Estimated by a model fitted to DFT

Cmce Ga(100) grown on I4/mmm WSi2(110) | surrogate r²SCAN+rVV10 | work per unit area to separate the interface into two free surfaces 2.39 J m-2
Pm-3m TbHg(111) grown on P3112 V6C5(0001) | surrogate r²SCAN+rVV10 | work per unit area to separate the interface into two free surfaces 3.69 J m-2
Cmcm ScGe(111) grown on P-3m1 BaMg2Sb2(0001) | surrogate r²SCAN+rVV10 (remark: this method failed a lab check: work of separation) | work per unit area to separate the interface into two free surfaces 1.01 J m-2
P213 CoSi(100) on C2/c LuNbO4(110) | surrogate r²SCAN+rVV10 (remark: this method failed a lab check: work of separation) | work per unit area to separate the interface into two free surfaces 1.07 J m-2